However they are worded, all statements below give machine-learned estimates of the named method's results, not calculations or measurements. Some random noise has been added.

Property: bulk-to-interface segregation energy; system: B substituting for Ge located at the Ge (110)/Sb boundary (remark: an idealized interface); ML-predicted r2SCAN value: -0.3 eV.
The short answer is that the ML-predicted r2SCAN segregation energy (negative when the best interface site is more stable than a site inside the semiconductor) for an interface between PdH and Ge (110) containing a single Cl interstitial (remark: an idealized interface) is -3.2 eV.
In ML-predicted r2SCAN, the interfacial segregation energy (energy at the preferred interface site, taking the semiconductor interior as zero) associated with substitutional Bi on the Ge site placed at the Mo₃Ge-on-Ge (001) interface (remark: an idealized interface) is about -1.7 eV.
The ML-predicted r2SCAN result for the segregation energy per atom (most stable interface position minus a position inside the semiconductor) of the Ti₅Si₃/SiGe (001) heterointerface hosting the Bi_Si substitutional defect (remark: an idealized interface) is -1.5 eV.
Estimated segregation energy (final minus initial energy as the dopant leaves the semiconductor interior for the best interface site) for the Zn_Si substitutional defect at an interface site in the Sb/SiGe (110) stack (remark: an idealized interface) (ML-predicted r2SCAN): about -0.8 eV.
